Approximate values from a learned model for possibly hypothetical materials (not first-principles results).

Q: What does ML-r2SCAN+rVV10 with HSE06 band edges give for monolayer ZrS2 contacted by ZrSiTe (remark: this method failed a lab check)?
A: The electron barrier is 0.29 eV.

Task: estimate the ML-r2SCAN+rVV10 with HSE06 band edges result for monolayer MoSe2 contacted by Nb2CS2 (remark: this method failed a lab check).
Answer: electron barrier 1.64 eV